Estimated by a model fitted to DFT

ML-HSE06 run on InGaZnO4 (P2/m), Nb at a Ga site paired with a H interstitial, an ordered alloy finished: binding energy with the Fermi level at the conduction band's bottom = -0.38 eV
estimated HSE06 run on baddeleyite (ZrO2), nearest-neighbor pair of a missing O atom and a C_Zr substitution (remark: shallow levels aren't counted) finished: -1/-2 level, VBM-referenced = 4.17 eV
ML-estimated HSE06 run on MgO (Fm-3m), first-neighbour pair formed by an interstitial F atom and C on the Mg sublattice finished: binding energy (Fermi level at the valence band's top) = 0.52 eV
ML-estimated HSE06 run on wurtzite AlN, Hf on Al's site next to W on Al's site finished: defect-pair binding energy for Hf_Al(+1) + W_Al(0) → Hf_Al–W_Al(+1) = 0.45 eV